HfO₂-ZrO₂ glass (molar ratio 84:16)
functional: ML-r²SCAN+rVV10
remark: a learned potential made the glass
density (d): 8.9 g/cm^3

amorphous HfO2 on Ge
functional: ML-r²SCAN with hybrid band edges
remark: a learned potential made the glass; this method failed a lab check
conduction band offset (insulator minus the semiconductor): 2.7 eV